Output of a DFT surrogate for real and hypothetical materials:

Crystal, Method, Remark, Static dielectric constant
glassy Zn30.4In7Ga5.6Mg3.7O53.2, ML-DFT-r2SCAN, a learned potential made the glass, 12.7
glassy AlAsSeS (atomic ratio Al:As:Se:S = 29:28:22:21), ML-DFT-r2SCAN, a learned potential made the glass, 10.2